Approximate values from a learned model (not calculations)

Calculations on Mg6PtAu in R-3m with ML-r2SCAN meta-GGA yield a vF,rms of 11 ×10⁵ m/s.
With ML-r2SCAN meta-GGA, we obtain for MoTi6Ir in Fmmm a vF,rms of 2.6 ×10⁵ m/s.
With ML-r2SCAN+rVV10, we obtain for CuSbAsSe in P-3 a vF,rms of 3.9 ×10⁵ m/s.
With ML-r2SCAN meta-GGA, we obtain for MgTi6N8 in Fm-3m a vF,rms of 6.0 ×10⁵ m/s.
Calculations on YMgIr4Ga2 in R-3m with ML-r2SCAN meta-GGA yield a vF,rms of 7.6 ×10⁵ m/s.
Calculations on Hf4ZrSn in C2/m with ML-r2SCAN meta-GGA yield a vF,rms of 3.1 ×10⁵ m/s.
Calculations on Y6Ag2Ge in Immm with ML-r2SCAN meta-GGA yield a vF,rms of 1.8 ×10⁵ m/s.
Calculations on Ta7Nb4ZnAu2 in P3m1 with ML-r2SCAN meta-GGA yield a vF,rms of 2.9 ×10⁵ m/s.